## LaAlO3(10-14) (R-3c)/BaSiO3(001) (P212121) interface
ML-r2SCAN+rVV10 results
interface dipole: 1.76 eV

## neodymium bismuth tungsten oxide (NdBi3W2O12) (space group C2/c)
ML-r2SCAN results
remark: 4f levels left out
estimated band gap with spin-orbit coupling: 3.07 eV